Machine-learning estimates for known or invented materials (not simulated directly).

## LaTl₃Se₃(102) surface (P2₁/m, no. 11)
ML-r²SCAN results
γ_surf: 0.16 J/m^2